ML-r2SCAN gives OsO₂/CdZnTe₂(110) an interface energy of -0.33 J/m².
ML-r2SCAN gives YRh₂/ZnO(101̄0) an interface energy of -1.49 J/m².